Estimates, from a fitted model

Columns: ML-estimated band gap [eV]; ML-estimated Debye temperature Θ_D [K]
Sb₂Br₄O₁₃ = 4.0 225
lanthanum yttrium oxide La₁.₅Y₀.₅O₃ = 5.2 374
LuSBr = 3.9 182
cesium lutetium silver sulfide CsLu₂AgS₄ = 2.4 227
Ce₂In₄S₄O₅ = 1.9 307
rubidium indium telluride RbInTe₂ = 1.9 141
Bi₀.₁₂Sb₁.₈₈Se₂.₇₃S₀.₂₇ = 1.1 176
CuCr5S6 = 0.9 330